# Estimates from a network trained on simulations for materials that may not exist (not simulated directly)

melt-quenched amorphous 59TeO2–41MgO (mol%); ML-r2SCAN meta-GGA (remark: a learned potential made the glass); formation energy E_f -1.93 eV atom⁻¹
melt-quenched amorphous 78.7SnO2–14.9ZnO–6.4Ga2O3 (mol%); ML-r2SCAN+rVV10 (remark: a learned potential made the glass); density 6.38 g cm⁻³
Ni8TmTbAs4 in Pm, monoclinic, nickel diffusing interstitially, path: the easiest; ML-r2SCAN on a learned potential's paths; migration barrier 0.68 eV
PdNi3Si4 in Pm, monoclinic; ML-r2SCAN meta-GGA; modulus of rigidity 82 GPa